Learned estimates of DFT results for materials that may not exist (not simulated directly)

ML-DFT-r2SCAN predicts that amorphous P6Se94 (remark: a learned potential made the glass) has a low-frequency dielectric constant of 8.5. ML-DFT-r2SCAN predicts that Sc2CrIr5B2 (301) (space group P4/mbm, no. 127) has an electron work function of 4.30 eV. ML-r²SCAN with HSE06 band edges predicts that a film of ZrGa2 on AlGaN2(000-1) (remark: this method failed a lab check) has an n-type barrier height of 1.74 eV. ML-r²SCAN+rVV10 with HSE06 band edges gives 1L-MoS2 supported on NiSi2(111) (remark: this method failed a lab check) an n-type barrier height of 0.50 eV. ML-r²SCAN+rVV10 with HSE06 band edges predicts that tetragonal TeO2(101) on a CaSiN2(100) (I-42d) substrate has a valence band lineup (film measured from the substrate) of -1.12 eV. ML-DFT-PBEsol predicts that the (010) surface of Zr3TiC4 (space group C2/m) has an electron work function of 3.85 eV. an ML model of the study of a defect (r²SCAN, against HSE06's band edges, with one trapped carrier's self-interaction removed) gives a C atom occupying an O lattice site (C_O) in Ga2O3 (space group C2/m, no. 12) (remark: further charges may be stable) a defect formation energy at mid-gap under the most favorable growth conditions of 3.32 eV. ML-r²SCAN+rVV10 gives CuAu(101) on a ZrC(110) substrate (remark: this method failed a lab check) a work of interfacial separation per unit area of 3.08 J m-2. ML-DFT-HSE06 predicts that C28H18N6O10Cd2 (space group P-1) has an estimated bandgap energy of 3.82 eV. ML-DFT-r2SCAN predicts that CaSc4Co5 (space group P4/mmm) has a shear modulus μ of 55 GPa. ML-DFT-r2SCAN gives MgCdS2 (space group P3m1, no. 156) (remark: without LO-TO splitting) a highest optical phonon frequency at Γ of 337 cm-1. ML-DFT-r2SCAN gives ZrPt on top of amorphous HfO2, with 4.5 interfacial O atoms per nm² (remark: a learned potential made the glass) an unrelaxed interfacial separation energy per unit area of 3.95 J m-2. an ML model of the study of adsorption in HSE06 (starting from r²SCAN's structures) gives the (111) surface of FeGa2 (space group P4/mmm) a HSE06 ΔE_ads(F) of -0.69 eV. ML-DFT-r2SCAN gives oxygen in tantalum at 700 K a grain-boundary segregation free energy ΔG_seg of -1.35 eV. ML-r²SCAN with HSE06 band edges predicts that a film of LaGa2 on β-Ga2O3(001) (remark: this method failed a lab check) has an n-type barrier height of -0.01 eV. ML-DFT-HSE06 predicts that a N atom occupying an O lattice site (N_O) in Mg6TiO8 (space group Fm-3m, no. 225) (remark: further charges may be stable) has a transition level ε(+/0) measured from the VBM of 1.14 eV.